crystal & functional & remark & work of separation W$_{sep}$ [J m-2] \\
\hline
tetragonal Cs$_{2}$HgO$_{2}$(110)/tetragonal Pt$_{2}$Si(112) junction & ML-r²SCAN+rVV10 & this method failed a lab check & 1.02 \\